PbSnSe [I4/mmm] by ML-r2SCAN+rVV10 => optical reflectivity R at 450 nm 61 %
Cu(NH3)2I [C2/c] by ML-r2SCAN+rVV10 shifted to the HSE06 gap => direct-transition absorption coefficient α(589 nm) 0 per μm
Y2OSeBr2 [P6_3/m] by ML-r²SCAN => hole effective mass along c 0.6 m_0
CsZn2(BO3)Br2 [R32], temp. 300 K by ML-r²SCAN => constant-volume heat capacity 1.3 MJ/(m³ K)
Ba2Sr2Ca9Ti9W6 [C2] by ML-r²SCAN => P-wave velocity V_P 3.5 km/s
Ra2Sr4YSc3O12 [I4/mmm] by ML-r²SCAN => m_h (∥ ab) 1.8 m_0
Mn3V [Pnnm] by ML-r²SCAN => E(lowest non-FM order) − E(FM) -272 meV per magnetic atom
cobalt(100) [Fm-3m]/titanium trialuminide (001) [I4/mmm] interface by ML-r2SCAN+rVV10 => contact potential 0.2 eV
ScIr2GaB [I4mm] by ML-r²SCAN => bandwidth of hyperbolic dispersion 0.00 eV
SiC10N2H8Br2 [C2/m] by ML-HSE => n 1.8
Ca2YNbO6 [P21/c] by ML-r²SCAN => shear sound velocity 4.2 km/s
SrCa3Cu6Sn6 [C2/m] by ML-r²SCAN => product of electrical resistivity ρ and carrier mean free path λ 19 ×10⁻¹⁶ Ω m²
ZrTi3Se6 [R-3] by ML-r²SCAN => L* 63
K2ZnI4 [P2_1/m] by ML-HSE => predicted smallest direct gap including spin–orbit coupling (SOC) 3.9 eV
CsMgAlF6 [C2/m] by ML-r²SCAN => energy offset between the first and second valence bands 0.00 eV
Rb2ZrI6 [Fm-3m] by ML-r2SCAN+rVV10 => vibrational free energy at 600 K -300 meV atom⁻¹
Mg2SiTe4 [Pnma], neutral vacant tellurium site by ML-r2SCAN+rVV10 => total magnetic moment change ΔM upon vacancy formation 0.00 Bohr magnetons
Al8P [I4/mmm] by ML-r²SCAN => D(E_F) 0.38 per eV per atom
Ti4In3Ga [P4] by ML-r²SCAN => v_m 3.3 km/s
TaPdIrGa [I4/m] by ML-r²SCAN => universal anisotropy factor A_U 3
BaSrAl4 [F-43m] by ML-r²SCAN => localised surface plasmon Q factor (−ε_1/ε_2) for 633 nm light 0.5
Hf4RhHg [P4/mmm] by ML-r²SCAN => N(E_F) 0.57 per eV per atom
Ba5Zr3ZnCo3Cu3 [P4/mbm] by ML-r²SCAN => L* 77
Sr2NaO3Cl [P4/nmm] by ML-r²SCAN => Poisson's ratio 0.28